Predictions of a model fitted to DFT.

With ML-r2SCAN, we obtain for a neutral missing Cu atom in AlZn2CuSe4 in I-42m (copper-rich environment) a formation energy of 0.52 eV.

With ML-r2SCAN, we obtain for a neutral missing Se atom in ordered Li0.5Na1.5Se in Ibam (selenium-rich environment) a formation energy of 4.62 eV.

With ML-r2SCAN, we obtain for a neutral missing C atom in Y2C3Sb in R-3m (carbon-rich environment) a formation energy of 0.52 eV.

With ML-r2SCAN, we obtain for a neutral missing P atom in Mg5P8 in C2/m (phosphorus-rich environment) a formation energy of 2.02 eV.

Calculations on a neutral missing O atom in ZrPb2O6 in P4_2/mnm (oxygen-rich environment) with ML-r2SCAN yield a formation energy of 2.17 eV.

Calculations on a neutral N vacancy in Sr2TaN3 in C2/c (N-rich) with ML-r2SCAN yield a formation energy of 3.72 eV.

With ML-r2SCAN, we obtain for a neutral missing O atom in 8H perovskite Ru3Ba4NaO12 (oxygen-rich environment) a formation energy of 3.13 eV.

Calculations on a neutral missing O atom in WLi2O4 in P-1 (oxygen-rich environment) with ML-r2SCAN yield a formation energy of 5.33 eV.

With ML-r2SCAN, we obtain for a neutral missing C atom in Re2Ta3C in P4_132 (carbon-rich environment) a formation energy of 1.79 eV.

Calculations on a neutral missing O atom in Cu3Zr6Ho8Ba6O33 in P-1 (oxygen-rich environment) with ML-HSE06 yield a formation energy of 3.08 eV.

Calculations on a neutral In vacancy in InSi7 in P-43m (In-rich) with ML-r2SCAN yield a formation energy of 0.99 eV.

Calculations on a neutral missing O atom in V2Nb3Zr2O16 in Cmmm (oxygen-rich environment) with ML-r2SCAN yield a formation energy of 3.49 eV.